# Surrogate-model predictions for real and hypothetical materials

ML-r²SCAN+rVV10 predicts that Sr4SiAs4 in P-43n has an elastic constant (C44) of 28.5 GPa.

ML-DFT-r2SCAN gives Y8Sb4P3S in R-3m an elastic constant (C44) of 68.7 GPa.

ML-DFT-r2SCAN gives Sr4Rh7Bi6 in Im-3m an elastic constant (C44) of 51.9 GPa.

ML-DFT-r2SCAN predicts that Pd5PtTe in P4/mmm has an elastic constant (C44) of 56.5 GPa.